| formula | space group | method | remark | result |
|---|---|---|---|---|
| amorphous Se95Mg5 oxide | - | ML-r2SCAN | a learned potential made the glass | predicted gap with tail states 3.00 eV |
| crystalline HfVN2/Al2O3 stack | - | ML-r2SCAN | a learned potential made the glass | work per unit area to separate the interface without relaxation 1.71 J/m² |
| 2L-CaPtP2Se6 | - | ML-r²SCAN+rVV10 | this method failed a lab check | separation energy per unit area 0.267 J/m² |
| MgPd2Zn2 | C2/m | ML-r2SCAN | - | compression modulus 116 GPa |
| EuMgPdI4F | C2/c | ML-r²SCAN+U | - | conduction-band effective mass 0.93 m0 |
| amorphous La–Si–O–N (25.4 at.% La, 14.9 at.% Si, 43.6 at.% O and 16.1 at.% N) | - | ML-HSE06 | a learned potential made the glass | predicted gap with tail states 4.00 eV |
| K6AlIn6Te10 | P4/n | ML-HSE06 | - | clamped-ion dielectric permittivity ε(∞) 6.48 |
| amorphous Al48Ti38Si14 oxide | - | ML-r2SCAN | a learned potential made the glass | predicted gap with tail states 3.04 eV |